Machine-learning estimates, not calculations

{"compound": "body-centered tetragonal In(001)/cubic GaSb(100) interface", "method": "ML-estimated r2SCAN+rVV10", "remark": "this method failed a lab check: work of separation", "work of separation [J/m²]": 1}
{"compound": "Pm-3m LaPd3(110) on P63/mmc AgAlO2(10-10)", "method": "ML-estimated r2SCAN+rVV10", "remark": "this method failed a lab check: work of separation", "work of separation [J/m²]": 1.53}
{"compound": "rhombohedral NaInSe2(01-12)/tetragonal Sr4P2O(101) interface", "method": "ML-estimated r2SCAN+rVV10", "work of separation [J/m²]": 0.56}
{"compound": "rhombohedral Ti5Al2C3(0001)/fluorite-type HgF2(111) interface", "method": "ML-estimated r2SCAN+rVV10", "remark": "this method failed a lab check: work of separation", "work of separation [J/m²]": 5.89}
{"compound": "AlB2-type YbSi2(10-11)/CsCl-type YbIn(100) interface", "method": "ML-estimated r2SCAN+rVV10", "work of separation [J/m²]": 1.68}
{"compound": "fcc Cu(110)/tetragonal Sr4P2O(001) interface", "method": "ML-estimated r2SCAN+rVV10", "remark": "this method failed a lab check: work of separation", "work of separation [J/m²]": 1.54}
{"compound": "MoSi2-type TaNi2(112)/cubic YIr2(111) interface", "method": "ML-estimated r2SCAN+rVV10", "work of separation [J/m²]": 4.7}
{"compound": "fcc Cu(110)/monoclinic Hf2Te(001) interface", "method": "ML-estimated r2SCAN+rVV10", "work of separation [J/m²]": 1.85}
{"compound": "La(111) bonded to Ni2Si(101)", "method": "ML-estimated r2SCAN+rVV10", "remark": "this method has passed no lab check, and failed one on pairs that react", "work of separation [J/m²]": 3.22}
{"compound": "Pm-3m LaCd(100) on Pm-3n Cr3Si(100)", "method": "ML-estimated r2SCAN+rVV10", "work of separation [J/m²]": 2.95}
{"compound": "tetragonal Zr3Te(100)/orthorhombic perovskite SrRuO3(010) interface", "method": "ML-estimated r2SCAN+rVV10", "work of separation [J/m²]": 4.83}
{"compound": "tetragonal Hf3Te2(001)/cubic BAs(110) interface", "method": "ML-estimated r2SCAN+rVV10", "remark": "this method failed a lab check: work of separation", "work of separation [J/m²]": 0.34}